Surrogate-model predictions

Zn₂V₂O₇(021) covered by BaF₂(110); estimated r2SCAN+rVV10; work of interfacial separation: 0.18 J/m2
Zr(0001)/Al-terminated Ti₂AlN(0001) (211 MAX structure); estimated r2SCAN+rVV10 (remark: this method has passed no lab check, and failed one on pairs that react); work of separation (WoS): 3.41 J/m2
Co₂MnSi(111) covered by Sb(0001); estimated r2SCAN+rVV10; work of interfacial separation: 2.25 J/m2
TiN(001)/Si-terminated W₅Si₃(110) (W5Si3 structure); estimated r2SCAN+rVV10 (remark: this method has passed no lab check, and failed one on pairs that react); work of separation (WoS): 1.4 J/m2
P63/mmc Ru(10-10) on R3m RbIO3(11-20); estimated r2SCAN+rVV10 (remark: this method failed a lab check: work of separation); work of interfacial separation: 1.23 J/m2
OsP₂(101) covered by PdSe₂(001); estimated r2SCAN+rVV10; work of interfacial separation: 1.29 J/m2
Pb(001)/SnO₂(101) (rutile structure); estimated r2SCAN+rVV10 (remark: this method failed a lab check: a work of adhesion's change between two substrates); work of separation (WoS): 1.02 J/m2
CuSe₂(010) covered by WN(0001); estimated r2SCAN+rVV10; work of interfacial separation: 3 J/m2